{"formula": "CdInScSe4", "sg": "I-4", "xc": "ML-r²SCAN+rVV10", "mh* (∥ c) [mₑ]": 2.08}
{"formula": "Rh2InSc", "sg": "C2/m", "xc": "ML-r2SCAN", "AU": 0.57}
{"formula": "K2AgEuCl6", "sg": "Pm", "xc": "ML-r²SCAN+rVV10", "mean atomic volume [Å³/atom]": 27.9}
{"formula": "SrCuBiO6", "sg": "P1", "xc": "ML-r2SCAN", "mass density [g/cc]": 5.92}
{"formula": "R-3m Ba2NF(10-14)/Pm-3m LaAlO3(110)", "xc": "ML-r²SCAN+rVV10", "shortest nearest-neighbour distance across the interface [angstrom]": 2.35}
{"formula": "La6CoGe2", "sg": "P-421m", "xc": "ML-r2SCAN", "absorptive part ε2 of the complex permittivity for 633 nm light": 20.4}
{"formula": "amorphous Si0.59Zr0.41O1.634N0.244", "xc": "ML-r²SCAN+rVV10", "remark": "a learned potential made the glass", "bond length (mean) [angstrom]": 1.887}
{"formula": "YZr2Co3", "sg": "P63mc", "xc": "ML-r2SCAN", "remark": "probably metallic, and in good metals electrons carry most of the heat", "κ_min [W/(m·K)]": 0.804}
{"formula": "Ag2In2SeS3", "sg": "R3", "xc": "ML-r2SCAN", "width of the widest forbidden frequency range between phonon bands [cm-1]": 51}
{"formula": "YRh14Si", "sg": "R-3c", "xc": "ML-r2SCAN", "mean atomic volume [Å³/atom]": 14.4}
{"formula": "MgLa2SnO6", "sg": "R-3", "xc": "ML-r2SCAN", "Debye temperature θD [K]": 472}
{"formula": "CuInSeS", "sg": "I212121", "xc": "ML-r²SCAN+SOC", "r2SCAN band gap with spin-orbit coupling [eV]": 0.17}
{"formula": "Mg3ZnSe4", "sg": "P-43m", "case": "Ni on Mg's site, in the growth that favours it most", "xc": "ML-r²SCAN+rVV10 with HSE06 band edges", "remark": "further charges may be stable", "E_form at the VBM (q = +2) [eV]": 0.67}
{"formula": "Y2Pd3AuFe4", "sg": "P-4m2", "xc": "ML-r2SCAN", "absorptive part ε2 of the complex permittivity for 633 nm light": 16.7}
{"formula": "Y2SiSe", "sg": "R-3m", "xc": "ML-r²SCAN+rVV10", "Fermi-level density of states [per eV per atom]": 0.139}
{"formula": "Al0.0625Ga0.9375Sb/GaSb on InP(001)", "xc": "ML-HSE06+SOC", "estimated Eg(Al0.0625Ga0.9375Sb) [eV]": 0.68}